Estimates, from a fitted model

For each compound: ML-estimated formation enthalpy [eV/at.]; ML-estimated rigidity [gigapascals]; ML-estimated bulk modulus [gigapascals]; ML-estimated thermal conductivity [W/mK]
OSb₂: -0.70 25.3 52 2.5
Co₇Mo: 0.00 95 204 28
As₂Ir₄O₁₃: -1.01 80 222 15
AlMn₅Si₄: -0.34 105 164 7.9
OS: -0.85 6.5 9.1 4.3
Mg2CoO3: -2.48 99 162 9
YMnAl3: -0.43 67 96 6.2
BiCl₁₅Zr₃: -1.78 7.6 13.7 0.70